# Approximate values from a learned model (not simulated directly)

When Na2BeBr4 (Cmmm) is calculated with ML-r2SCAN+rVV10, the hole effective mass mp* is 2.55 m_0. We ran ML-r2SCAN on NaTlSiF6 (P312) and found that its predicted electronic band gap is 5.82 eV. When P63mc BeO(10-10) on P-421m BaSe3(100) is calculated with ML-r2SCAN+rVV10 with HSE06 band edges, the valence band offset ΔEv (positive if lower in BaSe3) is -2.90 eV. When ML MoSe2 in contact with Zn(10-10) is calculated with ML-r2SCAN+rVV10 with HSE06 band edges (remark: this method failed a lab check), the ΦBn is 0.71 eV. We ran ML-HSE06 on Ga3N3H3F3 (R-3c) and found that its predicted electronic band gap is 4.32 eV. When a neutral holmium vacancy in YHoO4 (P2/c) (Ho-rich growth conditions) is calculated with ML-r2SCAN, the ΔEf is 14.27 eV. We ran ML-r2SCAN+rVV10 on Bi(0001) on Sr-ended SrZrO3(101) (orthorhombic perovskite structure) (remark: this method failed a lab check) and found that its work of separation is 0.37 J m-2. When molybdenum dinitride (P63/mmc) is calculated with ML-r2SCAN, the electronic part of the relative permittivity (εel) is 16.4. When HgPtF6 (P-1) is calculated with ML-r2SCAN and HSE06, the static εr is 6.53. We ran ML-r2SCAN on CaPd3O6 (Cmmm) and found that its predicted electronic band gap is 0.06 eV. We ran ML-r2SCAN on Y2CaNi3Ge4 (P-4m2) and found that its K0 is 102 GPa. We ran ML-r2SCAN on Na2FeAlSe4 (I-42m) (T/K = 300) and found that its kL (no isotope scattering) is 0.97 W/(m K).